| compound | space group | theory | remark | result |
|---|---|---|---|---|
| glassy SiTe (atomic ratio Si:Te = 8:92) | - | ML-r²SCAN+rVV10 | a learned potential made the glass | density 5.44 g/cm³ |
| strontium vanadium gallium oxide (Sr6V9Ga7O39) | No. 166 | ML-r2SCAN | - | mean electron effective mass 11.6 m_e |